Output of a DFT surrogate.

ML-r²SCAN predicts that ZnNi6Y in C2/m, No. 12 has a plasma frequency ω_p of 3.39 eV.